Estimates, from a fitted model

Columns: ML-estimated elastic constant C33 [GPa]; ML-estimated volume per atom [Å³]; ML-estimated formation energy [eV/atom]
CeFe₀.₂₃CuGe₄Pt₇.₇₇ (#140) is 249, 16.2, -0.59
SrLi₂H₄O₄ is 51, 9.7, -1.83
BrSn is 32.8, 32, -0.61
Y₂Mg₁₇ is 76, 24, -0.08
HoNiH₅ is 152, 8.1, -0.39
SrICl is 42.2, 32, -2.44
P6422 VGe2 is 341, 14.9, -0.17
Ta₀.₀₃Nb₀.₉₇ is 261, 18.1, -0.04
TlCl3 is 29.0, 29, -0.82
RbTi3 is 46.7, 28, 0.10
Mg3B is 95, 17.5, -0.08
MnSi2 is 349, 12.2, -0.28
Ca₀.₈Ba₀.₂Zn₂F₆ is 108, 12.9, -3.18
Ni₅Si₃ is 330, 11.3, -0.49
Be₃C₂ is 448, 7.0, -0.27
Ge3Sb4 is 65, 28, 0.03